Properties predicted by machine learning (not first-principles results).

When Na6Pb3As4S16 [R3m] is calculated with ML-r2SCAN (remark: without LO-TO splitting), the highest optical phonon frequency at Γ is 416 cm⁻¹.
We ran ML-r2SCAN+rVV10 on NaSrPS4 [P21/m] (remark: without LO-TO splitting) and found that its highest optical phonon frequency at Γ is 576 cm⁻¹.
When K2Rb2Fe2S5 [I-42d] is calculated with ML-r2SCAN (remark: without LO-TO splitting), the highest optical phonon frequency at Γ is 379 cm⁻¹.
When Na2Al2SeS3 [C2] is calculated with ML-r2SCAN+rVV10 (remark: without LO-TO splitting), the highest optical phonon frequency at Γ is 461 cm⁻¹.
When Ba2SrRuO6 [Fm-3m] is calculated with ML-r2SCAN (remark: without LO-TO splitting), the highest optical phonon frequency at Γ is 751 cm⁻¹.
We ran ML-r2SCAN on MgGa2O4 [Fd-3m] (remark: without LO-TO splitting) and found that its highest optical phonon frequency at Γ is 699 cm⁻¹.
We ran ML-r2SCAN+U on Na2CrBr4 [P21/c] (remark: without LO-TO splitting) and found that its highest optical phonon frequency at Γ is 250 cm⁻¹.
When Sr4BiPO [I4mm] is calculated with ML-r2SCAN+rVV10 (remark: without LO-TO splitting), the highest optical phonon frequency at Γ is 342 cm⁻¹.
We ran ML-r2SCAN on LaBaGe [I4/mmm] (remark: without LO-TO splitting) and found that its highest optical phonon frequency at Γ is 138 cm⁻¹.
We ran ML-r2SCAN on CH7N3O4S [P21/c] (remark: without LO-TO splitting) and found that its highest optical phonon frequency at Γ is 3526 cm⁻¹.
We ran ML-r2SCAN+U on Sc2Fe3AsWO13 [R3m] (remark: without LO-TO splitting) and found that its highest optical phonon frequency at Γ is 877 cm⁻¹.
We ran ML-r2SCAN on SrCdPF [P4/nmm] (remark: without LO-TO splitting) and found that its highest optical phonon frequency at Γ is 311 cm⁻¹.
When zinc gallium telluride (ZnGa2Te4) [I-4] is calculated with ML-r2SCAN+rVV10 (remark: without LO-TO splitting), the highest optical phonon frequency at Γ is 217 cm⁻¹.
When C8H12N2O6 [P21/c] is calculated with ML-r2SCAN (remark: without LO-TO splitting), the highest optical phonon frequency at Γ is 3366 cm⁻¹.
When Tl2HfF6 [P-3m1] is calculated with ML-r2SCAN (remark: without LO-TO splitting), the highest optical phonon frequency at Γ is 585 cm⁻¹.
We ran ML-r2SCAN on Ba2Sr2MnFeWSbO12 [P42] (remark: without LO-TO splitting) and found that its highest optical phonon frequency at Γ is 798 cm⁻¹.
When SrZr2Zn [Cmcm] is calculated with ML-r2SCAN (remark: without LO-TO splitting), the highest optical phonon frequency at Γ is 198 cm⁻¹.
We ran ML-r2SCAN on K3SbO3 [P2/m] (remark: without LO-TO splitting) and found that its highest optical phonon frequency at Γ is 670 cm⁻¹.
We ran ML-r2SCAN+rVV10 on Zn(H2AsO4)2·2H2O [P21/c] (remark: without LO-TO splitting) and found that its highest optical phonon frequency at Γ is 3447 cm⁻¹.
We ran ML-r2SCAN+rVV10 on BeSnSbP [I212121] (remark: without LO-TO splitting) and found that its highest optical phonon frequency at Γ is 533 cm⁻¹.
We ran ML-r2SCAN on LiAgAu2Ti2O6 [C2/m] (remark: without LO-TO splitting) and found that its highest optical phonon frequency at Γ is 708 cm⁻¹.
We ran ML-r2SCAN+rVV10 on Cs2OsO2Cl4 [I4/mmm] (remark: without LO-TO splitting) and found that its highest optical phonon frequency at Γ is 943 cm⁻¹.
We ran ML-r2SCAN on BaZnSi [P63/mmc] (remark: without LO-TO splitting) and found that its highest optical phonon frequency at Γ is 255 cm⁻¹.
We ran ML-r2SCAN+rVV10 on PdSeI2 [P-1] (remark: without LO-TO splitting) and found that its highest optical phonon frequency at Γ is 237 cm⁻¹.
We ran ML-r2SCAN on ScZnSb [P-62m] (remark: without LO-TO splitting) and found that its highest optical phonon frequency at Γ is 230 cm⁻¹.
We ran ML-r2SCAN on CdSbO2Br [Cmcm] (remark: without LO-TO splitting) and found that its highest optical phonon frequency at Γ is 596 cm⁻¹.
When copper(I) gallium oxide (CuGaO2) [Pna21] is calculated with ML-r2SCAN0 (remark: without LO-TO splitting), the highest optical phonon frequency at Γ is 756 cm⁻¹.
When Na4Al2Ge2Ir4S15 [I-4] is calculated with ML-r2SCAN (remark: without LO-TO splitting), the highest optical phonon frequency at Γ is 453 cm⁻¹.
When zinc(II) bromide (ZnBr2) [Pa-3] is calculated with ML-PBE0 (remark: without LO-TO splitting), the highest optical phonon frequency at Γ is 208 cm⁻¹.
When La2C2O7 [C2/m] is calculated with ML-r2SCAN (remark: without LO-TO splitting), the highest optical phonon frequency at Γ is 1507 cm⁻¹.
We ran ML-r2SCAN on Ca4Al6CrO16 [I-4] (remark: without LO-TO splitting) and found that its highest optical phonon frequency at Γ is 959 cm⁻¹.
When lithium aluminum diselenide (LiAlSe2) [I-42d] is calculated with ML-r2SCAN (remark: without LO-TO splitting), the highest optical phonon frequency at Γ is 394 cm⁻¹.